# Values estimated by a neural network for possibly hypothetical materials

Calculations on the $\mathrm{Mg_{Sc}}$ defect in scandium aluminate (ScAlO$_3$) [No. 62] with ML-r2SCAN with HSE06 band edges (remark: further charges may be stable) yield a charge-state transition level (+1/0) referenced to the VBM of 0.6 eV.
Calculations on the $\mathrm{La_{Ca}}$ defect in calcium lanthanum sulfide (CaLa$_2$S$_4$) [No. 62] with ML-r2SCAN with HSE06 band edges (remark: further charges may be stable) yield a charge-state transition level (+1/0) referenced to the VBM of 2.5 eV.